Machine-learning estimates, not calculations

wurtzite GaN, Ta-on-Ga substitution paired with a single Sn atom replacing Ga at nearest-neighbour distance / surrogate HSE06 / fixed-charge binding energy (q = +1): 0.15 eV
4H-SiC, Ge on Si's site next to interstitial Cr / ML-HSE06 / binding energy (positive if they attract) (Ge_Si(0) + Cr_i(+2) → Ge_Si–Cr_i(+2)): -0.03 eV
silicon, interstitial Co next to interstitial Li / estimated HSE06 / fixed-charge binding energy for Co_i(+1) + Li_i(+1) → Co_i–Li_i(+2): -0.28 eV